Estimated by a model fitted to DFT

NbB2(0001)/Pd7Se4(010) interface; surrogate r²SCAN+rVV10; work of separation 4.07 J/m²
ZnSiO3(100)/BaCO3(100) interface; surrogate r²SCAN+rVV10; work of separation 0.98 J/m²
Cu(100)/Ir(111) interface; surrogate r²SCAN+rVV10; work of separation 4.21 J/m²
Ge(111)/GaS(0001) interface; surrogate r²SCAN+rVV10; work of separation 0.33 J/m²
LaZn(111)/TiB(101) interface; surrogate r²SCAN+rVV10; work of separation 3.04 J/m²
Fd-3m C(111) on Fm-3m Tl2PtCl6(111); surrogate r²SCAN+rVV10; work of separation 0.3 J/m²
V(110) on Zr-ended SrZrO3(101) (orthorhombic perovskite structure); surrogate r²SCAN+rVV10 (remark: this method failed a lab check: a work of adhesion's change between two substrates); work of separation 2.19 J/m²
Pb(111)/Zr(10-11) interface; surrogate r²SCAN+rVV10; work of separation 2.31 J/m²
Pm-3m BaNbO3(100) on C2/m CuAl(001); surrogate r²SCAN+rVV10; work of separation 2.15 J/m²
I41/a BaWO4(001) on Fd-3m Si(110); surrogate r²SCAN+rVV10; work of separation 0.98 J/m²
SnS2(0001)/CaMg2As2(0001) interface; surrogate r²SCAN+rVV10; work of separation 0.56 J/m²
Pm-3m HfRu(110) on I-42d AgAlSe2(101); surrogate r²SCAN+rVV10 (remark: this method failed a lab check: work of separation); work of separation 1.97 J/m²
Mo3Te4(01-12)/Hf3Ge2(110) interface; surrogate r²SCAN+rVV10; work of separation 1.88 J/m²
Hf(0001)/Nb3Te(111) interface; surrogate r²SCAN+rVV10; work of separation 3.68 J/m²
TbN(100)/Ba3In2O6(001) interface; surrogate r²SCAN+rVV10; work of separation 0.86 J/m²
cubic CdSe(110)/Sc2S3(001) interface; surrogate r²SCAN+rVV10; work of separation 0.49 J/m²